Estimated by a model fitted to DFT

Calculations on CoSi(100) [P2₁3]/Ho(0001) [P6₃/mmc] with ML-predicted r²SCAN+rVV10 yield a work of separation of 3.72 J/m².

With ML-predicted r²SCAN+rVV10, we obtain for NbBO₄(110) [I4₁/amd]/SrAgP(101̄0) [P6₃/mmc] a work of separation of 0.48 J/m².

Calculations on Al₂O₃(0001) [R3̄c]/KYS₂(0001) [R3̄m] with ML-predicted r²SCAN+rVV10 yield a work of separation of 0.71 J/m².

Calculations on SnO₂(101) [P4₂/mnm]/AgScO₂(0001) [R3̄m] with ML-predicted r²SCAN+rVV10 yield a work of separation of 1.15 J/m².

With ML-predicted r²SCAN+rVV10, we obtain for SrSi₆N₈(100) [Imm2]/CuInS₂(101) [I4̄2d] a work of separation of 1.52 J/m².

With ML-predicted r²SCAN+rVV10, we obtain for TiSi₂(001) [Cmcm]/InGaO₃(101̄2) [P6₃/mmc] (remark: this method failed a lab check: work of separation) a work of separation of 2.07 J/m².

Calculations on SrTl(111) [Pm3̄m]/CsCuO(110) [Cmcm] with ML-predicted r²SCAN+rVV10 (remark: this method failed a lab check: work of separation) yield a work of separation of 0.68 J/m².

With ML-predicted r²SCAN+rVV10, we obtain for V₃Si(100) [Pm3̄n]/NbAu₂(112̄0) [P6/mmm] a work of separation of 3.85 J/m².